Values estimated by a neural network for materials that may not exist (not calculations).

S_i in SrB4S7 in Pmn21 was studied in ML-HSE06 (remark: further charges may be stable), where its transition level ε(1+/0) measured from the VBM equals 0.97 eV.
Within ML-HSE06, O vacancy in MgH4C4O6 in C2/c (remark: further charges may be stable) is found to have a transition level ε(1+/0) measured from the VBM of 1.73 eV.